Calculated results with some random noise added

[approximate HSE06] cubic ZnSe, Li on Zn's site next to Li on Zn's site: fixed-charge binding energy (q = -2) = -0.02 eV
[approximate HSE06] wurtzite GaN, Al on Ga's site next to Li on Ga's site: stabilization energy of the pair in Al_Ga(0) + Li_Ga(-2) → Al_Ga–Li_Ga(-2) = -0.09 eV
[approximate HSE06] α-Al2O3, first-neighbour pair formed by Ga substituting for Al and an extra Cu atom between lattice sites: pair binding energy for a Fermi level at the valence band's top = -0.05 eV
[approximate HSE06] beta-Ga2O3, 1NN complex of the Li-on-Ga substitution with Ca occupying one Ga site (remark: the host may rearrange around Ca_Ga–Li_Ga(+1)): binding energy of the pair in charge state +1 = 1.91 eV
[approximate HSE06] quartz-type GeO2, Si in place of one Ge atom beside Al on the Ge site: binding energy (positive if they attract) (Fermi level at mid-gap) = 0.25 eV
[approximate HSE06] C in Fd-3m, O_C-S_C complex (remark: O_C–S_C(-2) has rearranged away from the named sites): binding energy (attraction positive) for O_C(-2) + S_C(0) → O_C–S_C(-2) = 5.67 eV
[approximate HSE06] HfO2 in Pca21, Mg substituting for Hf next to a vacancy on the O site (remark: the host may rearrange around Mg_Hf–v_O(+2); the host may rearrange around Mg_Hf(0)): binding energy associated with Mg_Hf(0) + v_O(+2) → Mg_Hf–v_O(+2) = 1.36 eV
[approximate HSE06] orthorhombic Si2N2O, N vacancy next to a Si vacancy (remark: v_N–v_Si can rearrange into a lower defect; v_N can rearrange into a lower defect; v_Si can rearrange into a lower defect): binding energy for v_N(+1) + v_Si(-1) → v_N–v_Si(0) = 4.89 eV
[approximate HSE06] HfZrO4 in Pc, scandium substituting for hafnium beside lanthanum replacing a hafnium atom, an ordered alloy (remark: the host may rearrange around La_Hf–Sc_Hf(+2); the host may rearrange around La_Hf(+2); the host may rearrange around Sc_Hf(+1)): complex binding energy with E_F at the host's own trapped hole's level = 0.95 eV
[approximate HSE06] zinc-blende CdTe, vacancy on the Cd sublattice next to a vacant Cd site (remark: v_Cd–v_Cd can rearrange into a lower defect): binding energy (attraction positive) for v_Cd(-2) + v_Cd(-1) → v_Cd–v_Cd(-3) = 0.14 eV
[approximate HSE06] β-Si3N4 in P63/m, complex of a Si_N substitution and a vacancy on the N site: energy gain upon Si_N(+1) + v_N(+1) → Si_N–v_N(+2) = 0.53 eV
[approximate HSE06] diamond-cubic Ge, complex of C substituting for Ge and P in place of one Ge atom: binding energy (positive if they attract) (C_Ge(0) + P_Ge(+1) + e⁻ → C_Ge–P_Ge(0)) = -0.54 eV
[approximate HSE06] zircon, ZrSiO4, single Al atom replacing Si and substitutional N on the O site on neighbouring sites (remark: Al_Si–N_O(+6) has rearranged away from the named sites; Al_Si–N_O(+6) may not be converged; N_O(+5) can rearrange into a lower defect; N_O(+5) may not be converged; the host may rearrange around N_O(+5)): defect-pair binding energy for Al_Si(+1) + N_O(+5) → Al_Si–N_O(+6) = 5.72 eV
[approximate HSE06] 4H-SiC, S on C's site next to Sc on Si's site: E_B (neutral) = 3.83 eV
[approximate HSE06] silicon, interstitial F and the V_Si defect on neighbouring sites: pair binding energy at total charge +1 = 2.05 eV
[approximate HSE06] alpha-quartz SiO2 in P3221, C_Si-Cu_i pair (remark: C_Si–Cu_i can rearrange into a lower defect): fixed-charge binding energy (q = +1) = 0.25 eV
[approximate HSE06] wurtzite ZnO, Na on the Zn site beside a N_O substitution (remark: the host may rearrange around N_O(+3); a level of Na_Zn may be missing): fixed-charge binding energy (q = +2) = 1.97 eV
[approximate HSE06] hexagonal La2O3 in P-3m1, complex of a F_O substitution and Ge at a La site: binding energy with the Fermi level at the conduction band's bottom = 1.86 eV
[approximate HSE06] monoclinic ZrO2, V_O-H_i pair (remark: the atom fills the vacancy): binding energy in the neutral charge state = 2.8 eV
[approximate HSE06] wurtzite AlN, C on N's site next to S on N's site (remark: C_N(+5) may not be converged): binding energy at E_F = the valence band's top = -0.88 eV
[approximate HSE06] c-BN, C at a B site next to C in place of one N atom: neutral complex dissociation energy = 6.27 eV
[approximate HSE06] cubic Y2O3, nearest-neighbor pair of a Hf atom occupying an Y site and a Ca atom occupying an Y site: binding energy of the pair in charge state +1 = 0.07 eV
[approximate HSE06] bulk 2H-MoS2, V_Mo defect and a single Ti atom replacing Mo side by side: binding energy in the neutral charge state = 0.45 eV